Estimated by a model fitted to DFT

PbSe (100)/RbF (100) interface
functional: ML-r2SCAN+rVV10
work of separation: 0.3 J/m²

t-ZrO<sub>2</sub> (100)/SrS (100) interface
functional: ML-r2SCAN+rVV10
work of separation: 0.69 J/m²

Nb<sub>4</sub>O<sub>5</sub> (100)/Co<sub>2</sub>MnSi (110) interface
functional: ML-r2SCAN+rVV10
work of separation: 3.21 J/m²

Ni<sub>2</sub>Ge (001)/Er<sub>2</sub>O<sub>2</sub>Se (01-11) interface
functional: ML-r2SCAN+rVV10
remark: this method failed a lab check: work of separation
work of separation: 1.5 J/m²

Pmmn Cu3Sn(001) on Fm-3m BaO(100)
functional: ML-r2SCAN+rVV10
remark: this method failed a lab check: work of separation
work of separation: 0.67 J/m²

InGaO<sub>3</sub> (0001)/CuScS<sub>2</sub> (11-20) interface
functional: ML-r2SCAN+rVV10
work of separation: 1.14 J/m²

LaSn<sub>3</sub> (110)/LaTe (100) interface
functional: ML-r2SCAN+rVV10
work of separation: 1.1 J/m²

Mo<sub>3</sub>Si (110)/MnF<sub>2</sub> (100) interface
functional: ML-r2SCAN+rVV10
remark: this method failed a lab check: work of separation
work of separation: 1.57 J/m²

Cu (100)/Ag<sub>2</sub>ZnSnS<sub>4</sub> (001) interface
functional: ML-r2SCAN+rVV10
remark: this method failed a lab check: work of separation
work of separation: 1.33 J/m²

Cu<sub>2</sub>CdSiS<sub>4</sub> (010)/SnS<sub>2</sub> (0001) interface
functional: ML-r2SCAN+rVV10
work of separation: 0.3 J/m²

Tc (10-10)/TiN (100) interface
functional: ML-r2SCAN+rVV10
work of separation: 2.74 J/m²

Mn<sub>2</sub>Au (001)/RuB<sub>2</sub> (110) interface
functional: ML-r2SCAN+rVV10
work of separation: 3.73 J/m²

Cu<sub>2</sub>CdSiTe<sub>4</sub> (110)/BaZnOS (110) interface
functional: ML-r2SCAN+rVV10
work of separation: 0.73 J/m²

RbO (001)/KZnF<sub>3</sub> (100) interface
functional: ML-r2SCAN+rVV10
work of separation: 0.44 J/m²

ZnAs (100)/MgSc<sub>2</sub>S<sub>4</sub> (100) interface
functional: ML-r2SCAN+rVV10
work of separation: 1.12 J/m²

CuSe<sub>2</sub> (010)/Nb<sub>2</sub>C (100) interface
functional: ML-r2SCAN+rVV10
work of separation: 3.72 J/m²

P-3m1 CaMg2Bi2(0001) on Pbca ZnSb(010)
functional: ML-r2SCAN+rVV10
work of separation: 0.67 J/m²

Im-3m Nb(100) on Fd-3m ZnAl2S4(100)
functional: ML-r2SCAN+rVV10
remark: this method failed a lab check: work of separation
work of separation: 2.86 J/m²

cubic CsPbBr<sub>3</sub> (110)/InS (100) interface
functional: ML-r2SCAN+rVV10
work of separation: 0.16 J/m²

Cr<sub>5</sub>B<sub>3</sub> (001)/Si (100) interface
functional: ML-r2SCAN+rVV10
remark: this method failed a lab check: work of separation
work of separation: 4.92 J/m²

Zr<sub>5</sub>Al<sub>3</sub>C (10-10)/KNbO<sub>3</sub> (010) interface
functional: ML-r2SCAN+rVV10
remark: this method failed a lab check: work of separation
work of separation: 1.77 J/m²

CrB<sub>4</sub> (100)/Ar (110) interface
functional: ML-r2SCAN+rVV10
remark: this method failed a lab check: work of separation
work of separation: 0.21 J/m²

Sr (111)/NaCl (001) stack
functional: ML-r2SCAN+rVV10
remark: this method failed a lab check: a work of adhesion's change between two substrates
work of separation: 0.29 J/m²

Pt<sub>2</sub>Ge<sub>3</sub> (100)/AuSn (10-11) interface
functional: ML-r2SCAN+rVV10
work of separation: 2.14 J/m²

P63/mcm Zr5Al3C(10-11) on R32 Ni3S2(21-31)
functional: ML-r2SCAN+rVV10
work of separation: 3.18 J/m²

CaAg (001)/Yb (111) interface
functional: ML-r2SCAN+rVV10
work of separation: 1.47 J/m²

PdSb<sub>2</sub> (110)/Pd (110) interface
functional: ML-r2SCAN+rVV10
work of separation: 3.34 J/m²

I41/amd TiO2(112) on P4/nmm SnO(001)
functional: ML-r2SCAN+rVV10
work of separation: 0.47 J/m²

P63/mmc Co(10-10) on P6/mmm LaCu2(10-11)
functional: ML-r2SCAN+rVV10
work of separation: 3.32 J/m²

Cmcm VB(010) on I-42d AgAlTe2(103)
functional: ML-r2SCAN+rVV10
remark: this method failed a lab check: work of separation
work of separation: 2.23 J/m²

MgBr<sub>2</sub> (0001)/hexagonal Si<sub>3</sub>N<sub>4</sub> (0001) interface
functional: ML-r2SCAN+rVV10
work of separation: 0.28 J/m²

β-Co (100)/NaYS<sub>2</sub> (10-14) interface
functional: ML-r2SCAN+rVV10
remark: this method failed a lab check: work of separation
work of separation: 1.37 J/m²